Estimated by a model fitted to DFT

compound & theory & remark & ideal work of separation [J m-2] \\
\hline
Fm-3m Au(100) on Cmc21 BaMgF4(010) & ML-r²SCAN+rVV10 & this method failed a lab check: work of separation & 0.4 \\
Pm-3m TiRe(100) on Fm-3m LaBi(100) & ML-r²SCAN+rVV10 & - & 2.3 \\
CaPtO3(010) on a gadolinium vanadate (100) substrate & ML-r²SCAN+rVV10 & - & 1.2 \\
rhodium silicide (110) on a copper(I) bromide (110) substrate & ML-r²SCAN+rVV10 & this method failed a lab check: work of separation & 0.9 \\
LiAlGe(110) on a RbSmSe2(10-14) substrate & ML-r²SCAN+rVV10 & - & 0.7 \\
tetrairon nitride (111) on a pentavanadium trisilicide (101) substrate & ML-r²SCAN+rVV10 & - & 5 \\
terbium nitride (100) on a tin(IV) fluoride (001) substrate & ML-r²SCAN+rVV10 & - & 1.3 \\
scandium monotelluride (10-10) on a CaMg2Bi2(0001) substrate & ML-r²SCAN+rVV10 & this method failed a lab check: work of separation & 0.4 \\
tantalum dioxide (101) on a ScPt3(111) substrate & ML-r²SCAN+rVV10 & - & 3.4 \\
molybdenum mononitride (10-10) on a barium orthostannate (001) substrate & ML-r²SCAN+rVV10 & this method failed a lab check: work of separation & 0.8 \\
Sr4As2O(001) on an argon(111) substrate & ML-r²SCAN+rVV10 & - & 0.1 \\
nickel(100) on a scandium digermanide (021) substrate & ML-r²SCAN+rVV10 & - & 3.4 \\
Ru4Si3(010) on a Ni2In3(10-10) substrate & ML-r²SCAN+rVV10 & - & 2.9 \\
Os(0001) on CdF2(110) (fluorite structure) & ML-r²SCAN+rVV10 & this method failed a lab check: a work of adhesion's change between two substrates & 1.3 \\
zinc-blende boron nitride (100) on a magnesium aluminate (100) substrate & ML-r²SCAN+rVV10 & - & 3.2 \\
cubic cadmium selenide (110) on a scandium(III) selenide (001) substrate & ML-r²SCAN+rVV10 & - & 0.5 \\